compound, symmetry, case, theory, remark, formation energy with Fermi level at valence band top (charge +1) [eV]
Y2Ti2CO9, C2/m, "Ti vacancy, in the growth that favours it most", ML-r²SCAN with HSE06 band edges, further charges may be stable, 4.40